TlFeMo₂O₈ in C222₁, (3 1 1) face, from the bulk band edges by ML-r²SCAN → ionization potential (IP) 7.83 eV